Compound & Space group & Functional & Result \\
\hline
BeNiPd & #107 & ML-DFT (r2SCAN) & plasma frequency 5.98 eV \\
Ni$_8$InSn$_2$ & #71 & ML-DFT (r2SCAN) & plasma frequency 3.85 eV \\
Ba$_3$La$_4$Al$_{13}$P$_6$W$_6$ & #186 & ML-DFT (r2SCAN) & plasma frequency 1.80 eV \\
WRh6Au & P4/mmm & ML-DFT (r2SCAN) & plasma frequency 5.29 eV \\
Sr$_4$La$_2$CuIr$_3$Pt$_2$ & #38 & ML-DFT (r2SCAN) & plasma frequency 2.30 eV \\
ScPtFe$_4$ & #216 & ML-DFT (r2SCAN) & plasma frequency 3.65 eV \\
Sn$_4$TeAs$_6$ & #9 & ML-r2SCAN+rVV10 & plasma frequency 0.97 eV \\
CuSeCl & #59 & ML-r2SCAN+rVV10 & plasma frequency 2.64 eV \\
Sc$_2$Mo$_4$Ti$_3$C$_3$ & #15 & ML-DFT (r2SCAN) & plasma frequency 2.25 eV \\
Ba7CaLa7InPd14 & Pmmn & ML-DFT (r2SCAN) & plasma energy in r2SCAN 2.43 eV \\
Mn$_2$In$_2$CoNi$_3$ & #6 & ML-DFT (r2SCAN) & plasma frequency 4.94 eV \\
Ca$_2$Al$_4$NiSn$_2$Au$_2$ & #25 & ML-DFT (r2SCAN) & plasma frequency 4.30 eV \\
Hf$_5$Ga$_2$Sb$_2$ & #64 & ML-DFT (r2SCAN) & plasma frequency 2.27 eV \\
La$_2$ScPd$_4$Sn$_3$ & #115 & ML-DFT (r2SCAN) & plasma frequency 3.13 eV \\
Ti$_5$Ta$_5$V$_2$ & #2 & ML-DFT (r2SCAN) & plasma frequency 2.53 eV \\
Cu$_4$RuIn$_3$ & #129 & ML-r2SCAN, from the Fermi surface & mean plasma frequency 5.07 eV \\